Rough figures, taken from calculations and perturbed at random

{"formula": "zinc-blende indium phosphide", "case": "S_P–Si_In center", "xc": "approximate HSE06", "association energy (positive if bound) for S_P (q = +1) + Si_In (q = +1) ⇌ (S_P–Si_In) (q = +2) [eV]": -0.27}
{"formula": "AlAs", "sg": "F-43m", "case": "Ge migration by the interstitial mechanism, zinc-blende, charge 0", "xc": "approximate r2SCAN", "energy barrier for three-dimensional migration [eV]": 0.81}
{"formula": "bromellite (beryllium oxide)", "case": "v_O–v_O center", "xc": "approximate HSE06", "charge-state transition level (0/-) referenced to the VBM [eV]": 7.93}
{"formula": "lanthanum oxide (La2O3)", "sg": "P-3m1", "case": "Al hopping between interstitial positions, hexagonal, q = +3", "xc": "approximate r2SCAN", "remark": "The lowest form distorts the whole of the smaller supercell, so paths through it had only the larger one's lighter search; The lowest form's or the saddle's largest moves, in the smaller cell and then in HSE06, add up to over 0.8 Å, so HSE06's value is less sure", "barrier to migration along the (0 0 1) plane [eV]": 1.41}
{"formula": "hexagonal boron nitride", "case": "Mg_B–Si_B center", "xc": "approximate HSE06", "remark": "the host may rearrange around Mg_B–Si_B(-1)", "charge-state transition level (0/-) referenced to the VBM [eV]": 3.78}
{"formula": "B1 magnesium oxide", "case": "Ti_Mg–v_O center", "xc": "approximate HSE06", "remark": "Ti_Mg–v_O(+4) may not be converged", "association energy (positive if bound) for Ti_Mg (q = +2) + v_O (q = +2) ⇌ (Ti_Mg–v_O) (q = +4) [eV]": -2.12}
{"formula": "LiTaO3", "sg": "R3c", "case": "Sb migration by the interstitial mechanism, rhombohedral, charge +5", "xc": "approximate r2SCAN", "barrier to migration along the (0 0 1) plane [eV]": 4.11}
{"formula": "zinc-blende GaAs", "sg": "F-43m", "case": "B on Ga's site next to a vacancy of As", "xc": "approximate HSE06", "remark": "the host may rearrange around B_Ga–v_As(-1); B_Ga–v_As can rearrange into a lower defect; v_As can rearrange into a lower defect", "association energy (positive if bound) for B_Ga (q = 0) + v_As (q = -1) ⇌ (B_Ga–v_As) (q = -1) [eV]": -0.09}
{"formula": "silicon (Si)", "sg": "Fd-3m", "case": "diffusion of Si-site Ga via Si vacancies, diamond-cubic, q = 0, unpaired electrons: 1", "xc": "approximate r2SCAN", "energy barrier for three-dimensional migration [eV]": 1.27}
{"formula": "molybdenum disulfide (MoS2)", "sg": "P63/mmc", "case": "N hopping between interstitial positions, bulk 2H, q = -1", "xc": "approximate HSE06", "barrier to migration along the (0 0 1) plane [eV]": 2.39}
{"formula": "zinc-blende GaP", "sg": "F-43m", "case": "Te on P's site next to a vacancy of P", "xc": "approximate HSE06", "remark": "Te_P–v_P can rearrange into a lower defect; v_P can rearrange into a lower defect", "association energy (positive if bound) for E_F = E_v + E_g/2 [eV]": 0.89}
{"formula": "yttrium fluoride (YF3)", "sg": "Pnma", "case": "Be hopping between interstitial positions, orthorhombic, q = +2", "xc": "approximate HSE06", "migration energy along [0 1 0] [eV]": 0.81}
{"formula": "sinoite (disilicon dinitride oxide)", "case": "F_O–H_i center", "xc": "approximate HSE06", "remark": "the host may rearrange around F_O–H_i(0)", "association energy (positive if bound) for F_O (q = +1) + H_i (q = -1) ⇌ (F_O–H_i) (q = 0) [eV]": 2.28}
{"formula": "4H-silicon carbide", "case": "pair made of P at the Si position and vanadium at the Si position", "xc": "approximate HSE06", "charge-state transition level (+/0) referenced to the VBM [eV]": 1.44}
{"formula": "theta-Al2O3", "sg": "C2/m", "case": "vacancy of Al next to interstitial H", "xc": "approximate HSE06", "charge-state transition level (-/2-) referenced to the VBM [eV]": 2.24}
{"formula": "cubic yttrium oxide", "case": "O_i–O_i center", "xc": "approximate HSE06", "association energy (positive if bound) for O_i (q = 0) + O_i (q = +1) ⇌ (O_i–O_i) (q = +1) [eV]": 0.13}